Surrogate-model predictions

A C–Hf defect pair (C_La–Hf_La) in hexagonal lanthanum oxide was studied in ML-HSE06 hybrid DFT, where its binding energy (positive if they attract) (C_La(-5) + Hf_La(-1) → C_La–Hf_La(-6)) equals 0.74 eV.
An As–Lu defect pair (As_O–Lu_Si) in alpha-quartz silica was studied in ML-HSE06 hybrid DFT, where its binding energy (positive if they attract) (As_O(+2) + Lu_Si(+1) → As_O–Lu_Si(+3)) equals 5.12 eV.
An As–B defect pair (As_Mg–B_Mg) in rock-salt magnesium oxide was studied in ML-estimated HSE06 hybrid DFT, where its binding energy (positive if they attract) (As_Mg(+3) + B_Mg(+1) → As_Mg–B_Mg(+4)) equals 0.11 eV.
An Al–Mn defect pair (Al_Hf–Mn_i) in monoclinic HZO in Pc, #7 (compositionally ordered alloy) was studied in ML-estimated HSE06 hybrid DFT, where its binding energy (positive if they attract) (Al_Hf(-1) + Mn_i(+2) → Al_Hf–Mn_i(+1)) equals 1.48 eV.
Within estimated HSE06 hybrid DFT, a Cl–Cu defect pair (Cl_i–Cu_i) in wurtzite gallium nitride is found to have a binding energy (positive if they attract) (Cl_i(-1) + Cu_i(+1) → Cl_i–Cu_i(0)) of 1.06 eV.
Within ML-HSE06 hybrid DFT, a pair made of vanadium at an interstitial site and vanadium at an interstitial site in monoclinic hafnium oxide is found to have a binding energy (positive if they attract) (vanadium_i(+1) + vanadium_i(+1) → vanadium_i–vanadium_i(+2)) of 0.67 eV.
In on Zr's site next to Mg on Zr's site in monoclinic ZrO2 in P21/c was studied in surrogate HSE06 hybrid DFT, where its binding energy (positive if they attract) (Fermi level at the conduction band's bottom) equals -0.26 eV.
Within surrogate HSE06 hybrid DFT, a Hf–Mo defect pair (Hf_Al–Mo_Al) in wurtzite aluminum nitride in P63mc, #186 is found to have a binding energy (positive if they attract) (Hf_Al(0) + Mo_Al(-1) → Hf_Al–Mo_Al(-1)) of 1.34 eV.